Machine-learning estimates, not calculations

estimated HSE06 gives an O-on-Sn antisite defect next to a Ti-for-Sn substitution in rutile stannic oxide (remark: shallow levels aren't counted) a transition level above valence band (+3/+2) of 0.11 eV.
surrogate HSE06 predicts that interstitial Cl next to interstitial F in diamond-cubic Ge [Fd-3m] has a binding energy (positive if they attract) (between neutral defects) of 1.44 eV.
ML-HSE06 predicts that Mg on Hf's site next to interstitial Mn in monoclinic HfO2 [P21/c] has a binding energy (positive if they attract) (Mg_Hf(-2) + Mn_i(+3) → Mg_Hf–Mn_i(+1)) of 2.66 eV.
ML-estimated HSE06 gives a Sn-for-Zn substitution next to Ni at an interstitial site in ZnO (zinc(II) oxide) (remark: shallow levels aren't counted) a transition level below conduction band (+3/+2) of 1.46 eV.
ML-HSE06 gives B on Si's site next to Zr on Si's site in β-Si3N4 [P63/m] a binding energy (positive if they attract) (Fermi level at mid-gap) of 0.35 eV.
ML-predicted HSE06 gives Be at an interstitial site next to Fe at an interstitial site in tungstenite (tungsten disulphide) [P6_3/mmc] a binding energy (positive if they attract) (Be_i(0) + Fe_i(+1) → Be_i–Fe_i(+1)) of 0.58 eV.
ML-estimated HSE06 predicts that a K-for-Zr substitution next to a Li-for-Zr substitution in ZrSiO4 (zirconium orthosilicate) [I4_1/amd] (remark: shallow levels aren't counted) has a transition level below conduction band (0/-1) of 5.47 eV.
estimated HSE06 gives Bi migration by the interstitial mechanism in HfZrO4 [Pc] (ordered ferroelectric, charge +3) a migration barrier of 1.88 eV.
ML-estimated HSE06 gives an As-for-Zn substitution next to a Re-for-Zn substitution in ZnTe (zinc telluride) a binding energy (positive if they attract) (between neutral defects) of 0.61 eV.
estimated HSE06 gives diffusion of interstitial W in β-gallia (triply positive) a migration barrier of 1.5 eV.
ML-estimated r²SCAN gives diffusion of interstitial Fe in ordered crystalline IGZO (net charge 0) a migration barrier of 0.52 eV.
surrogate HSE06 gives diffusion of interstitial Au in InP (indium(III) phosphide) (singly negative) a migration barrier of 0.83 eV.
surrogate r²SCAN gives diffusion of the In(C)-V(C) complex in 4H-silicon carbide (singly positive) a migration barrier of 5.13 eV.
surrogate HSE06 predicts that a substitutional La atom next to Li at an interstitial site in Si (silicon) (remark: shallow levels aren't counted) has a transition level above valence band (+2/+1) of 0.19 eV.
ML-HSE06 predicts that C on N's site next to Na on B's site in BN [F-43m] (remark: shallow levels aren't counted) has a transition level above valence band (+2/+1) of 0.78 eV.
estimated HSE06 predicts that a Br-for-Te substitution next to a Te-site vacancy in CdTe (cadmium telluride) (remark: shallow levels aren't counted) has a transition level above valence band (+3/+1) of 0.81 eV.